In0.125Ga0.875As0.375Sb0.625/Al0.5Ga0.5As0.75Sb0.25 interface, coherently strained to (001)-oriented GaAs; ML-HSE06 with spin–orbit coupling (remark: this method failed a lab check); conduction-band offset (Al0.5Ga0.5As0.75Sb0.25 minus In0.125Ga0.875As0.375Sb0.625) 0.21 eV
GaPSb (Sb content 6.25%)/InAlP (In content 50%) interface, coherently strained to (001)-oriented AlP; ML-HSE06 with spin–orbit coupling (remark: this method failed a lab check); conduction-band offset (In0.5Al0.5P minus GaP0.9375Sb0.0625) -0.35 eV
InP/AlAs interface, coherently strained to (001)-oriented InP; ML-HSE06 with spin–orbit coupling (remark: this method failed a lab check); conduction-band offset (AlAs minus InP) 0.33 eV
GaAsSb (Sb content 6.25%)/ZnCdS (Zn content 43.75%) interface, coherently strained to (110)-oriented Ge; ML-HSE06 with spin–orbit coupling (remark: this method failed a lab check); conduction-band offset (Zn0.4375Cd0.5625S minus GaAs0.9375Sb0.0625) -0.29 eV